Surrogate-model predictions

ML-estimated HSE06 gives interstitial Mo diffusion in garnet Y3Al5O12 (+2 charge state) a migration barrier of 1.18 eV.